1. Sc$_{15}$VReRu$_8$Pt$_7$ in R3m: ML-GGA-PBEsol K$_0$ 168 GPa
2. TiRe/InAlP$_2$(110) Schottky contact: ML-r²SCAN interface energy per unit area 0.21 J/m²
3. Fe5Pt in Cmmm, (110) surface: ML-r²SCAN WF 4.14 eV
4. a-Se-S-In (18 at.% S and 14 at.% In, balance Se): ML-r2SCAN+rVV10 (remark: a learned potential made the glass) ΔE$_f$ -0.11 eV/atom
5. Si/Si$_{0.3125}$Ge$_{0.5625}$Sn$_{0.125}$ heterostructure, coherently strained to (001)-oriented Si$_{0.5}$Ge$_{0.5}$: ML-HSE06 with spin–orbit coupling (remark: this method failed a lab check) electron barrier from the first layer into the second layer 0.48 eV
6. intermetallic Cs$_4$K$_3$Li$_2$Bi$_3$ in P6$_3$/mmc: ML-r2SCAN+rVV10 ΔH$_f$ -0.55 eV/atom
7. Fm-3m BaO(100) on P42/mnm TiO2(100): ML-r2SCAN+rVV10 (remark: this method failed a lab check) interfacial work of separation 0.48 J/m²
8. intermetallic RhAuAl$_2$ in P4/mmm: ML-r²SCAN ΔH$_f$ -0.73 eV/atom
9. yttrium nitride (Y$_5$N$_4$) in R$\bar{3}$m: ML-r2SCAN+rVV10 shear modulus G 72 GPa
10. I4/mmm Pt$_2$Si(101) on top of R$\bar{3}$ ZnPdF$_6$(0001): ML-r2SCAN+rVV10 with HSE06 band edges (remark: this method failed a lab check) n-SBH 0.79 eV
11. intermetallic YAg$_2$ in P6$_3$/mmc, (21$\bar{3}$0) surface plane: ML-r²SCAN surface energy per unit area 1.13 J/m²
12. Ca2OSe in Pmmn, (031) surface: ML-RPBE oxygen adsorption energy calculated with the RPBE functional 1.32 eV
13. amorphous tantalum zirconium boron oxide (Ta$_{0.47}$Zr$_{0.32}$B$_{0.21}$O$_{2.13}$): ML-r2SCAN+rVV10 (remark: a learned potential made the glass) ΔE$_f$ -3.11 eV/atom
14. intermetallic Y$_2$Sc$_5$Ir$_3$ in Cmc2$_1$, (310) surface plane: ML-r²SCAN surface energy per unit area 1.29 J/m²
15. silver scandium sulfide (AgScS$_2$) in P$\bar{3}$m1, Va$_\text{S}$: ML-DD-RSH-CAM (remark: further charges may be stable) (+/0) level relative to the valence band maximum 1.30 eV
16. thallium magnesium oxide (Tl$_4$Mg$_3$O$_9$) in Cm: ML-r²SCAN K$_0$ 127 GPa